Surrogate-model predictions

According to estimated r²SCAN+rVV10, ZrSi2 (001) [Cmcm] on a LaCuO3 (10-14) [R-3c] substrate has a work of separation of 3.39 J m⁻².

At the estimated r²SCAN+rVV10 level, In (001) [I4/mmm] on a NiSi2 (111) [Fm-3m] substrate shows a work of separation of 1.43 J m⁻².

At the estimated r²SCAN+rVV10 level, Fm-3m LaSe(100) on P6/mmm YCo5(0001) shows a work of separation of 2.61 J m⁻².

At the estimated r²SCAN+rVV10 level, ZrIr3 (111) [Pm-3m] on a LaOCl (001) [P4/nmm] substrate (remark: this method failed a lab check: work of separation) shows a work of separation of 0.76 J m⁻².

At the estimated r²SCAN+rVV10 level, Rh (111) [Fm-3m] on a Ta2N (11-2-1) [P-31m] substrate shows a work of separation of 5.21 J m⁻².

According to estimated r²SCAN+rVV10, SnTe (110) [Fm-3m] on a La2O2Te (103) [I4/mmm] substrate has a work of separation of 0.59 J m⁻².

At the estimated r²SCAN+rVV10 level, FeAl3Si2 (100) [Pbcn] on a TaRu (101) [P4/mmm] substrate shows a work of separation of 3.89 J m⁻².

At the estimated r²SCAN+rVV10 level, AlTi4N3 (0001) [P63/mmc] on a CdTe (110) [F-43m] substrate (remark: this method failed a lab check: work of separation) shows a work of separation of 2.15 J m⁻².